ML-r²SCAN+rVV10 predicts that AgSnSbS [R3m] has an electron mass m* in the basal (ab) plane of 0.191 m0.

ML-r2SCAN predicts that cubic AlNiPd2 [Fm-3m] has an unscreened Drude plasma energy of 4.67 eV.

ML-r²SCAN+U predicts that rhombohedral Co10Ge3O16 [R-3m] has a gap to the next-higher conduction band in the same spin channel of 0.34 eV.

ML-r²SCAN + SOC predicts that Ca6LaSc(BO3)6 [R-3] has a r2SCAN+SOC band gap of 5.10 eV.

ML-r2SCAN gives orthorhombic Au5Ba6In13Ni3Rh [Imm2] an interband ε_2 at 0.5 eV of 74.

ML-r2SCAN gives MgF2 [Pnma] (at 300 K) a κ_L at 100 nm grain size of 7.0 W/mK.

ML-r2SCAN predicts that Ba2Pd4Al3 [Cmce] has an interband ε_2 at 0.75 eV of 48.6.

ML-r²SCAN+rVV10 predicts that tetragonal PdSb4Zr2 [P-4m2] has an elastic constant C44 of 36.6 GPa.